Machine-learning estimates, not calculations

1. interface between Nb(110) and Hf-terminated HfB2(0001): ML-predicted r2SCAN+rVV10 (remark: this method has passed no lab check, and failed one on pairs that react) reversible work per unit area to separate the interface into two free surfaces 4.66 J m⁻²